Machine-learning estimates, not calculations

| Compound | Method | Remark | Ideal work of separation [J m⁻²] |
|---|---|---|---|
| trigonal Ti6O (10-10) deposited on rhombohedral Ba3Nb2O8 (0001) | ML-r2SCAN+rVV10 | this method failed a lab check: work of separation | 1.47 |
| Ir (111) in contact with Sr-terminated SrZrO3 (101) (orthorhombic perovskite type) | ML-r2SCAN+rVV10 | this method failed a lab check: a work of adhesion's change between two substrates | 1.08 |
| CrB-type NiB (110) deposited on monoclinic Ba2Bi2O5 (10-1) | ML-r2SCAN+rVV10 | this method failed a lab check: work of separation | 1.01 |
| I4/m Ti5Se4(110) on P6/mmm HfB2(0001) | ML-r2SCAN+rVV10 | - | 2.5 |
| AgMg (110) in contact with ZrO2 (110) (polar orthorhombic hafnia structure) | ML-r2SCAN+rVV10 | this method failed a lab check: a work of adhesion's change between two substrates | 1.28 |
| cubic Fe (100) deposited on L12 ThRh3 (100) | ML-r2SCAN+rVV10 | - | 5.47 |
| Pm-3m ScAl3(100) on Cmcm ZrSi(010) | ML-r2SCAN+rVV10 | - | 2.65 |
| Pm-3m BaZrO3(100) on P213 FeSi(100) | ML-r2SCAN+rVV10 | - | 2.51 |
| hexagonal Mo2GaC (0001) deposited on hexagonal SrPd5 (11-21) | ML-r2SCAN+rVV10 | - | 4.03 |
| tetragonal V3B2 (100) deposited on spinel ZnCr2O4 (100) | ML-r2SCAN+rVV10 | this method failed a lab check: work of separation | 4.38 |
| NaCl-type PaN (111) deposited on cubic Fe3O4 (100) | ML-r2SCAN+rVV10 | - | 3.55 |
| WC-type ZrTe (11-20) deposited on tetragonal MoSi2 (110) | ML-r2SCAN+rVV10 | - | 2.23 |